# Predictions of a model fitted to DFT for real and hypothetical materials

Cr2Pd9Zn (space group P4/mnc) by ML-DFT (r2SCAN) -> predicted band gap 0.00 eV
Ag5CaIn7 (space group Pm) by ML-DFT (r2SCAN) -> predicted band gap 0.00 eV
Si2Sr3W2 (space group Immm) by ML-DFT (r2SCAN) -> predicted band gap 0.00 eV
AuB8I4Ir6Pt2 (space group P-1) by ML-DFT (r2SCAN) -> predicted band gap 0.00 eV